crystal	space group	case	method	median relaxation time of heat-carrying phonons [ps]
Li6WO6	R-3	at 300 K	ML-r²SCAN	7